Machine-learning estimates, not calculations

Formula  Symmetry  Case  Theory  Result
alpha-Al2O3  -  W_Al-N_O associate  ML-predicted HSE06  pairing energy for N_O[+1] + W_Al[+3] ⇌ (N_O-W_Al)[+4] (energy released on pairing) -0.67 eV
4H-SiC  P63mc  C on Si's site next to interstitial Li  ML-HSE06  pairing energy for C_Si[0] + Li_i[+1] ⇌ (C_Si-Li_i)[+1] (energy released on pairing) 0.56 eV
polar orthorhombic HfO2  Pca2_1  La_Hf-F_O associate  ML-predicted HSE06  pairing energy for Fermi energy at mid-gap (energy released on pairing) 0.44 eV
monoclinic O2Zr  P2_1/c  Ta_Zr-Cd_Zr associate  surrogate HSE06  pairing energy for Cd_Zr[+1] + Ta_Zr[+1] ⇌ (Cd_Zr-Ta_Zr)[+2] (energy released on pairing) 0 eV